These calculated values have been blurred a little, so none is exact

theta-Al2O3, vacant Al site immediately neighbouring the Hf-on-Al substitution by approximate HSE06 -> pair binding energy (Hf_Al(+1) + v_Al(0) → Hf_Al–v_Al(+1)) 0.7 eV
monoclinic HfO2, Sr_Hf-Ti_Hf pair by approximate HSE06 -> charge-conserving binding energy for Sr_Hf(-2) + Ti_Hf(0) → Sr_Hf–Ti_Hf(-2) 0.15 eV
wurtzite GaN, Li_Ga-Mn_Ga pair by approximate HSE06 -> binding energy (positive if they attract) (Li_Ga(-1) + Mn_Ga(0) → Li_Ga–Mn_Ga(-1)) 0.76 eV